# Surrogate-model predictions (not first-principles results)

| crystal | symmetry | method | effective mass of electrons [m_e] |
|---|---|---|---|
| NaSb3O4F2 | Amm2 | ML-r²SCAN | 0.7 |